tetragonal CdZnSe2 [#115], N_Se, at the chemical potential limit most favorable to the defect; ML-r2SCAN+rVV10 with HSE06 band edges (remark: further charges may be stable); formation energy (EF = Eg/2) 2.4 eV
Ca4AlInCoRu [I4mm]; ML-DFT-r2SCAN; plasma frequency 2.5 eV
a-Si–Ta–O–N (27.2 at.% Si, 8.6 at.% Ta, 41.1 at.% O and 23.1 at.% N); ML-DFT-HSE06 (remark: a learned potential made the glass); estimated band gap including tail states 3.3 eV
CdSe(110) [F-43m]/RbH(100) [Fm-3m] heterojunction, lattice match 2; ML-r2SCAN+rVV10 with HSE06 band edges; ΔEv (CdSe relative to RbH) 0.5 eV
La(001) on Nb2O5(110) (B-type pentoxide structure); ML-r2SCAN+rVV10 with HSE06 band edges; Schottky barrier to the conduction band 0.3 eV
orthorhombic Ca2CoO4(001) slab [#62], from the bulk band edges; ML-r2SCAN+U; VBM depth below vacuum 5.1 eV
Pt(111) coating on antifluorite-type Na2O(111); ML-r2SCAN+rVV10 (remark: this method failed a lab check); work of interfacial separation per unit area 0.8 J/m2
bilayer PaRuSe4; ML-r2SCAN+rVV10 (remark: this method failed a lab check); separation work 0.35 J/m2